Machine-learning estimates, not calculations

Within ML-r²SCAN+rVV10, cubic PrB6(111)/cubic SrTl(110) is found to have an interfacial work of separation of 1.24 J m-2. the Be(0001)/MgSiN2(100) (β-NaFeO2 type) interface was studied in ML-r²SCAN+rVV10 (remark: this method failed its lab check), where its interfacial work of separation equals 1.71 J m-2. orthorhombic Ti3B4(001)/rhombohedral Mo3Te4(10-11) was studied in ML-r²SCAN+rVV10, where its interfacial work of separation equals 2.24 J m-2. Within ML-r²SCAN+rVV10, orthorhombic AuSn4(001)/hexagonal Hf2S(0001) is found to have an interfacial work of separation of 2.99 J m-2. orthorhombic ZrGeTe4(010)/orthorhombic GeSe(001) was studied in ML-r²SCAN+rVV10, where its interfacial work of separation equals 0.2 J m-2. Within ML-r²SCAN+rVV10, tetragonal VNi3(112)/rhombohedral AlF3(10-11) (remark: this method failed a lab check: work of separation) is found to have an interfacial work of separation of 1.03 J m-2. Within ML-r²SCAN+rVV10, hexagonal Ti3Al(10-10)/tetragonal Nb3Si2(111) is found to have an interfacial work of separation of 4.43 J m-2. W(110) [Im-3m]/cubic Be2C(111) was studied in ML-r²SCAN+rVV10 (remark: this method failed a lab check: work of separation), where its interfacial work of separation equals 1.88 J m-2. Within ML-r²SCAN+rVV10, rhombohedral RhF3(0001)/orthorhombic CaBr2(110) is found to have an interfacial work of separation of 1.79 J m-2. Within ML-r²SCAN+rVV10, cubic Pt(100)/cubic NdMg2(100) is found to have an interfacial work of separation of 4.56 J m-2. Within ML-r²SCAN+rVV10, rhombohedral Y2C(0001)/cubic TbHg(110) is found to have an interfacial work of separation of 2.05 J m-2. the CuAu(101)/BN(0001) (layered boron nitride structure) interface was studied in ML-r²SCAN+rVV10 (remark: this method failed its lab check), where its interfacial work of separation equals 0.44 J m-2. tetragonal TiAlN2(110) [rock salt (100)]/cubic SrO(100) was studied in ML-r²SCAN+rVV10 (remark: this method failed a lab check: work of separation), where its interfacial work of separation equals 0.76 J m-2. Within ML-r²SCAN+rVV10, cubic Co2MnGa(100)/hexagonal MoN(10-10) is found to have an interfacial work of separation of 4.31 J m-2. Ta(110) on Y2SiO5(001) (X2 oxyorthosilicate structure) was studied in ML-r²SCAN+rVV10 (remark: this method failed a lab check: a work of adhesion's change between two substrates), where its interfacial work of separation equals 1.35 J m-2. cubic VIr3(100)/orthorhombic PtGe2(110) was studied in ML-r²SCAN+rVV10, where its interfacial work of separation equals 4 J m-2. Within ML-r²SCAN+rVV10, cubic K(111)/cubic LiZn(111) is found to have an interfacial work of separation of 0.5 J m-2. Fm-3m LaSe(100) on R-3c LaCuO3(01-12) was studied in ML-r²SCAN+rVV10, where its interfacial work of separation equals 5.2 J m-2. hexagonal NbN(10-11)/orthorhombic Cu2SnTe3(121) was studied in ML-r²SCAN+rVV10, where its interfacial work of separation equals 2.3 J m-2. Within ML-r²SCAN+rVV10, the Cu(111)/TaSi2(11−21) (C40 type) interface (remark: this method has passed no lab check, and failed one on pairs that react) is found to have an interfacial work of separation of 3.44 J m-2. Within ML-r²SCAN+rVV10, cubic CaF2(111)/cubic Ba2MgWO6(111) is found to have an interfacial work of separation of 0.71 J m-2. Within ML-r²SCAN+rVV10, I41/a ZrGeO4(112) on C2/m Sc2Si2O7(110) is found to have an interfacial work of separation of 1.5 J m-2. tetragonal Ti5Si4(100)/cubic BeS(111)A was studied in ML-r²SCAN+rVV10 (remark: this method failed a lab check: work of separation), where its interfacial work of separation equals 1.85 J m-2. AgMg(110) on B-ended MoB2(0001) (rhombohedral MoB2 structure) was studied in ML-r²SCAN+rVV10 (remark: this method has passed no lab check, and failed one on pairs that react), where its interfacial work of separation equals 2.53 J m-2. the TiN(001)/NaTaO3(120) (orthorhombic perovskite type) interface was studied in ML-r²SCAN+rVV10 (remark: this method failed a lab check: a work of adhesion's change between two substrates), where its interfacial work of separation equals 0.86 J m-2. cubic InTe(100)/cubic LaMg3(100) was studied in ML-r²SCAN+rVV10, where its interfacial work of separation equals 1.61 J m-2. Pa-3 PdSb2(100) on R-3m CuAlO2(01-12) was studied in ML-r²SCAN+rVV10 (remark: this method failed a lab check: work of separation), where its interfacial work of separation equals 0.54 J m-2. Within ML-r²SCAN+rVV10, hexagonal LaZn5(10-10)/rhombohedral RbSmS2(0001) (remark: this method failed a lab check: work of separation) is found to have an interfacial work of separation of 0.37 J m-2. Pm-3m TiTc(100) on Fm-3m ThP(100) was studied in ML-r²SCAN+rVV10, where its interfacial work of separation equals 3.3 J m-2. hexagonal Hf(10-10)/cubic NaF(100) was studied in ML-r²SCAN+rVV10 (remark: this method failed a lab check: work of separation), where its interfacial work of separation equals 1.18 J m-2. orthorhombic ZrSi2(021)/rhombohedral LaCuO2(01-12) was studied in ML-r²SCAN+rVV10 (remark: this method failed a lab check: work of separation), where its interfacial work of separation equals 1.38 J m-2. Within ML-r²SCAN+rVV10, rhombohedral KPrS2(10-14)/hexagonal CuScO2(10-10) is found to have an interfacial work of separation of 0.61 J m-2.